Values estimated by a neural network for possibly hypothetical materials

formula & space group & functional & daylight through a 10 nm film [%] \\
\hline
Ga6KMg2 & Immm & ML-r²SCAN & 13 \\
Co2IrSc & R3m & ML-r²SCAN & 18 \\
Mg4Pd2In & I4/mmm & ML-r²SCAN & 30 \\
C4LaY2 & Immm & ML-r²SCAN & 60 \\
Au9Hf8Sr4Zn3 & R3 & ML-r²SCAN & 27 \\
Ba2Ga3PdPt4 & P-4m2 & ML-r²SCAN & 32 \\
Mo4S3V4 & I4/mmm & ML-r²SCAN & 17 \\
BaCu3Ge2Pt5 & Cmmm & ML-r²SCAN & 24 \\